Within ML-r2SCAN+U, CaRuS2O6 in P2 is found to have a mean electron mass of 4.8 m_e.
Within ML-DFT (r2SCAN), Na$_{8}$La$_{21}$Ga$_{3}$Au$_{8}$ in Ibam is found to have a bulk modulus of 30.4 GPa.
NbO in contact with AlP(110) was studied in ML-r2SCAN with HSE06 band edges (remark: this method failed a lab check), where its electron barrier equals 0.82 eV.
Within ML-hybrid DFT (HSE06), the (010) surface of BaZnOTe in P212121 (from the bulk band edges) is found to have an ionization energy of 5.04 eV.
Within ML-DFT (r2SCAN), Re$_{3}$B in contact with AlGaN$_{2}$(000-1) is found to have an interface energy of 2.70 J/m².
RbTl$_{2}$In$_{3}$F$_{12}$ in R-3m was studied in ML-DFT (r2SCAN), where its hole mass equals 13.3 m_e.
Within ML-DFT (r2SCAN), a (0 1 0)-oriented surface of K$_{2}$B$_{4}$O$_{5}$(OH)$_{4}$·H$_{2}$O in P-1 (from the bulk band edges) is found to have an ionization energy of 6.28 eV.
Within ML-DFT (r2SCAN), Ta2In7Si2C in Cm is found to have a mean linear thermal expansion at 300 K of 12.7 ppm/K.
RbGaO$_{2}$ in I-42d was studied in ML-hybrid DFT (HSE06), where its estimated band gap equals 4.79 eV.
Within ML-DFT (r2SCAN), Sc2Pt on AlGaN2(0001) is found to have an interface energy of -0.70 J/m².
Within ML-DFT (r2SCAN), La6Al3Co4Rh3 in Cmmm is found to have a shear modulus of 26.1 GPa.
C$_{7}$H$_{13}$NO$_{4}$ in P4/mbm was studied in ML-r2SCAN+rVV10, where its estimated band gap equals 5.02 eV.
tetragonal Ga$_{2}$AsP(100) [zincblende (110)]/olivine-type BeAl$_{2}$O$_{4}$(010) was studied in ML-r2SCAN+rVV10 (remark: this method failed a lab check), where its work of separation equals 0.83 J/m².
the InTa–a-HfO$_{2}$ interface was studied in ML-DFT (r2SCAN) (remark: a learned potential made the glass), where its unrelaxed work of separation equals 0.67 J/m².
GaH$_{3}$WO$_{6}$ in I-4 was studied in ML-r2SCAN+rVV10, where its bulk modulus equals 32.5 GPa.
Cs$_{2}$YBiTe in Pbcm was studied in ML-r2SCAN+rVV10, where its hole mass equals 0.87 m_e.
Within ML-r2SCAN+rVV10, C$_{5}$H$_{4}$BaN$_{2}$O$_{5}$ in P-1 is found to have a mean lattice thermal conductivity with one isotope of each element at 300 K by the Boltzmann equation in r2SCAN of 1.58 W/(m K).
the orthorhombic PtO$_{2}$(010)/orthorhombic Ba$_{2}$ZnAs$_{2}$(010) heterojunction was studied in ML-r2SCAN+rVV10 with HSE06 band edges, where its valence offset (film less substrate) equals -0.83 eV.
Within ML-r2SCAN with hybrid band edges, a-Y$_{0.7}$Lu$_{0.3}$O$_{1.5}$/4H-SiC (remark: a learned potential made the glass; this method failed a lab check) is found to have an electron barrier of -0.13 eV.
A neutral Sb vacancy in CaLa2Sb2 in P4/mbm (Sb-rich) was studied in ML-DFT (r2SCAN), where its defect formation energy equals 4.04 eV.
Within ML-DFT (r2SCAN), ordered Ba$_{0.125}$Sr$_{0.875}$Co$_{2}$O$_{6}$ in P1 is found to have a hole mass of 19.5 m_e.
SrAlRhO4 in P4122 was studied in ML-hybrid DFT (HSE06), where its estimated band gap equals 3.61 eV.
Fm-3m K2PdCl6(100) on R-3m RbHoSe2(0001) was studied in ML-r2SCAN+rVV10 with HSE06 band edges (remark: 4f levels left out), where its valence offset (film less substrate) equals -1.74 eV.
Within ML-r2SCANh, Ca$_{2}$LaSbO$_{6}$ in Pc is found to have a static permittivity of 18.4.
Within ML-hybrid DFT (HSE06), ScGa$_{3}$Bi$_{2}$O$_{9}$ in P-42$_{1}$c is found to have an estimated band gap of 4.11 eV.
Al0.1875Ga0.8125N/In0.3125Al0.4375Ga0.25N on GaN(0001) was studied in ML-HSE06 + spin-orbit coupling (remark: this method failed a lab check), where its electron barrier from the first layer into the second equals -0.62 eV.
Within ML-PBEsol + spin-orbit coupling, Pt$_{6}$AlGe in P4/mmm is found to have a phonon-limited resistivity at 300 K of 45.8 μΩ cm.
Sr2HgP2 in Imma was studied in ML-HSE06 with spin-orbit coupling, where its estimated band gap equals 0.80 eV.
As$_{73}$Si$_{15}$Te$_{12}$ glass was studied in an ML model of a learned potential, where its density equals 4.41 g/cm³.
Within ML-r2SCAN+rVV10, a Na(110)/Al-terminated γ-LiAlO2-structured LiAlO$_{2}$(101) stack (remark: this method failed a lab check) is found to have a work of separation of 1.14 J/m².
A (2 0 1)-oriented surface of Rb$_{3}$BiCl$_{6}$ in P4$_{2}$/m (from the bulk band edges) was studied in ML-r2SCAN+rVV10, where its ionization energy equals 6.51 eV.
BiGaO3/KTaO3 on Sr0.5Pb0.5Hf0.75Ti0.25O3(001) was studied in an ML model of a dielectric-dependent hybrid + spin-orbit coupling (remark: this method failed a lab check), where its electron barrier from the first layer into the second equals -0.02 eV.